Machine-learning estimates, not calculations

## C, vacancy-mediated Lu_C (V_C partner) with charge +1, diamond-cubic
ML-predicted r2SCAN results
migration barrier: 8.29 eV